ML-r2SCAN+rVV10 with HSE06 band edges predicts that the fcc Cu (110)/orthorhombic LaYO3 (100) interface (remark: this method failed a lab check) has a Schottky barrier Φn of 2.88 eV.
ML-r2SCAN+rVV10 with HSE06 band edges gives the tetragonal Nb3Si2 (100)/cubic SrO (100) interface (remark: this method failed a lab check) a Schottky barrier Φn of 0.81 eV.
ML-r2SCAN+rVV10 with HSE06 band edges predicts that the tetragonal Hf5Te4 (110)/hexagonal GaN (11-20) interface (remark: this method failed a lab check) has a Schottky barrier Φn of 0.92 eV.
ML-r2SCAN+rVV10 with HSE06 band edges predicts that the cubic TiC (100)/cubic InP (110) interface (remark: this method failed a lab check) has a Schottky barrier Φn of 0.32 eV.
ML-r2SCAN+rVV10 with HSE06 band edges gives the cubic YMg (110)/rock-salt KF (100) interface (remark: this method failed a lab check) a Schottky barrier Φn of 0.79 eV.
ML-r2SCAN+rVV10 with HSE06 band edges gives the cubic FeCo (110)/tetragonal Cu2ZnGeS4 (001) interface (remark: this method failed a lab check) a Schottky barrier Φn of 0.92 eV.
ML-r2SCAN+rVV10 with HSE06 band edges predicts that the MAX-phase Ti2GaN (0001)/tetragonal LaCuOSe (100) interface (remark: this method failed a lab check) has a Schottky barrier Φn of 0.98 eV.
ML-r2SCAN+rVV10 with HSE06 band edges predicts that P42/mnm RuO2(100) on Cmc21 Cs2S3(110) (remark: this method failed a lab check) has a Schottky barrier Φn of 1.89 eV.
ML-r2SCAN+rVV10 with HSE06 band edges gives the orthorhombic ZrTe5 (010)/orthorhombic Sr2PdO3 (001) interface, coincidence cell 2 (remark: this method failed a lab check) a Schottky barrier Φn of 1.13 eV.
ML-r2SCAN+rVV10 with HSE06 band edges predicts that P-3m1 PdTe2(0001) on R-3m LaCuO2(11-20), fit 4 (remark: this method failed a lab check) has a Schottky barrier Φn of 2.72 eV.
ML-r2SCAN+rVV10 with HSE06 band edges predicts that Cmmm BiTi8O7(010) on Amm2 BaTiO3(100) (remark: this method failed a lab check) has a Schottky barrier Φn of 0.20 eV.
ML-r2SCAN+rVV10 with HSE06 band edges predicts that the marcasite-type CuSe2 (101)/rock-salt CdO (100) interface (remark: this method failed a lab check) has a Schottky barrier Φn of -0.09 eV.
ML-r2SCAN+rVV10 with HSE06 band edges gives the CsCl-type NdZn (111)/cubic ScPtSb (100) interface (remark: this method failed a lab check; 4f levels left out) a Schottky barrier Φn of 0.77 eV.
ML-r2SCAN+rVV10 with HSE06 band edges predicts that the orthorhombic Cu2GeTe3 (010)/trigonal Sm2O2Se (01-11) interface (remark: this method failed a lab check; 4f levels left out) has a Schottky barrier Φn of 1.80 eV.
ML-r2SCAN+rVV10 with HSE06 band edges predicts that the body-centered tetragonal In (101)/tetragonal Cu2CdSnS4 (001) interface (remark: this method failed a lab check) has a Schottky barrier Φn of 0.03 eV.
ML-r2SCAN+rVV10 with HSE06 band edges predicts that Pm-3m ThTe(111) on P63/mmc BaAgP(10-10) (remark: this method failed a lab check) has a Schottky barrier Φn of 0.38 eV.
ML-r2SCAN+rVV10 with HSE06 band edges predicts that the fcc Al (111)/tetragonal CuGaTe2 (110) interface (remark: this method failed a lab check) has a Schottky barrier Φn of 0.71 eV.
ML-r2SCAN+rVV10 with HSE06 band edges predicts that the cubic TiN (100)/tetragonal PbF4 (001) interface, coincidence cell 2 (remark: this method failed a lab check) has a Schottky barrier Φn of -0.03 eV.
ML-r2SCAN+rVV10 with HSE06 band edges gives Fm-3m Ir(111) on F-43m BeS(100) (remark: this method failed a lab check) a Schottky barrier Φn of 2.23 eV.
ML-r2SCAN+rVV10 with HSE06 band edges gives Fd-3m LiGa(111) on Fm-3m GeTe(111) (remark: this method failed a lab check) a Schottky barrier Φn of 0.22 eV.
ML-r2SCAN+rVV10 with HSE06 band edges gives Pm-3m PrCd(111) on R-3 MgPdF6(01-12) (remark: this method failed a lab check; 4f levels left out) a Schottky barrier Φn of 0.78 eV.
ML-r2SCAN+rVV10 with HSE06 band edges predicts that P63/mmc Zn(0001) on R-3m CuGaO2(01-12) (remark: this method failed a lab check) has a Schottky barrier Φn of 0.66 eV.
ML-r2SCAN+rVV10 with HSE06 band edges gives the cubic Sc3InN (100)/tetragonal Pb2ZrTiO6 (110) [perovskite (100)] interface (remark: this method failed a lab check) a Schottky barrier Φn of 0.34 eV.
ML-r2SCAN+rVV10 with HSE06 band edges predicts that the L10 MnPt (110)/orthorhombic BaZnF4 (110) interface (remark: this method failed a lab check) has a Schottky barrier Φn of 2.61 eV.